A machine-learned model estimated all of the following values to approximate the stated functional; they are not calculations or measurements. Some random noise has been added.

Note that the ML-predicted r2SCAN+rVV10 relaxed film-substrate work of separation for lanthanum scandate (100) coated with cobalt(0001), with 0.14 ML of oxygen at the boundary (remark: this method failed a lab check: a work of adhesion's change between two substrates) is 1.2 J/m².
The binding energy (positive if they attract) (between neutral defects) obtained with ML-predicted HSE06 hybrid DFT for a defect pair of a substitutional bromine impurity and interstitial vanadium in diamond cubic Si (Fd-3m, No. 227) is 1.5 eV.
System: a complex of substitutional nitrogen on the germanium site and substitutional tantalum on the silicon site in zinc-blende SiGe (compositionally ordered alloy); functional: ML-predicted HSE06 hybrid DFT; complex binding energy for neutral pair from neutral constituents (positive means attraction): about 2.61 eV.
ML-predicted r2SCAN meta-GGA predicts the relaxed separation energy per unit area for ruthenium diboride (110) covered first with 3.8e14 atoms/cm² of silicon and then with bismuth(0001) (remark: not checked against measurements) to be 0.7 J/m².
Modelling substitutional tellurium on the Si site sitting between the IrGe (MnP type) film and the silicon(111) surface (remark: an idealized interface) with ML-predicted r2SCAN meta-GGA, one finds that the segregation energy (energy change on moving the dopant from inside the semiconductor to its most stable interface site) is -1.2 eV.
The predicted interfacial segregation energy (energy at the preferred interface site, taking the semiconductor interior as zero) for the zinc-on-Si substitution at the buried interface of ruthenium-covered silicon(110) (remark: an idealized interface), using ML-predicted r2SCAN meta-GGA, is -1.8 eV.
Next is a cluster of three In and one C substituted next to a vacancy in silicon-I, where ML-predicted HSE06 hybrid DFT puts the full dissociation energy (cost of separating the cluster into a vacancy and individual dopants, all neutral) at 5.5 eV.
The ML-predicted r2SCAN meta-GGA work of separation (relaxed separated slabs minus the joined interface, per unit area, with the impurity on its preferred side) for ruthenium(0001) bonded to BaO-terminated barium zirconate (001) with boron at a dose of 9.5e14 cm^-2 in between (remark: not checked against measurements) is 2.3 J/m².
For a system consisting of the iridium(111)/tantalum pentoxide (111) boundary decorated with chlorine at a dose of 4.0e14 cm^-2 (remark: not checked against measurements), the ML-predicted r2SCAN meta-GGA film-substrate work of separation (including relaxation, with the impurity remaining on the surface where it is more stable) is 0.20 J/m².
The ML-predicted r2SCAN meta-GGA work of separation (relaxed, with the impurity staying on whichever surface gives the lower energy) for palladium(111) on molybdenum dioxide (-101) with fluorine at a dose of 6.2e14 cm^-2 trapped beneath the film (remark: not checked against measurements) is 0.7 J/m².
